- monoclinic TaS3(10-2) on a cubic Ti2C(100) substrate: ML-r2SCAN+rVV10 (remark: this method failed a lab check) interface separation energy 2.50 J m-2
- R3m GeTe(11-20) on R-3m Bi2GeTe4(0001): ML-r2SCAN+rVV10 (remark: this method failed a lab check) interface separation energy 0.34 J m-2
- cubic SrTl(110) on a trirutile Bi2MgO6(110) substrate: ML-r2SCAN+rVV10 (remark: this method failed a lab check) interface separation energy 4.55 J m-2
- hexagonal Hf2S(10-12) on a monoclinic Ag2SiS3(001) substrate, coincidence cell 2: ML-r2SCAN+rVV10 (remark: this method failed a lab check) interface separation energy 2.39 J m-2
- orthorhombic Sr2Si(100) on a cubic Rb2Te(111) substrate: ML-r2SCAN+rVV10 (remark: this method failed a lab check) interface separation energy 0.47 J m-2
- cubic Mo3Ga(100) on a rhombohedral GeSb2Te4(0001) substrate: ML-r2SCAN+rVV10 (remark: this method failed a lab check) interface separation energy 2.04 J m-2
- I-42d CuBSe2(101) on P-62m Pt2Ge(10-10), fit 2: ML-r2SCAN+rVV10 (remark: this method failed a lab check) interface separation energy 1.66 J m-2
- cubic K2O(110) on an orthorhombic GeS(100) substrate: ML-r2SCAN+rVV10 (remark: this method failed a lab check) interface separation energy 0.99 J m-2
- δ-NbN(100) on a cubic NiAl(110) substrate: ML-r2SCAN+rVV10 (remark: this method failed a lab check) interface separation energy 2.01 J m-2
- C15 ZrW2(111) on a rhombohedral Ga7Te10(01-12) substrate: ML-r2SCAN+rVV10 (remark: this method failed a lab check) interface separation energy 2.99 J m-2
- orthorhombic GeSe(100) on a cubic NdSe(100) substrate: ML-r2SCAN+rVV10 (remark: this method failed a lab check) interface separation energy 0.93 J m-2
- Fm-3m NdS(100) on C2/m MnPS3(001): ML-r2SCAN+rVV10 (remark: this method failed a lab check) interface separation energy 0.89 J m-2